Surrogate-model predictions

| Crystal | Functional | Remark | Result |
|---|---|---|---|
| GeO2(101) (rutile structure) with a Rh(111) overlayer | ML-predicted r2SCAN+rVV10 | this method failed a lab check: a work of adhesion's change between two substrates | interfacial cleavage energy 1.7 J/m² |
| Cmcm VB(010) on P-3m1 Ta2C(0001) | ML-predicted r2SCAN+rVV10 | - | work of separation (WoS) 6.1 J/m² |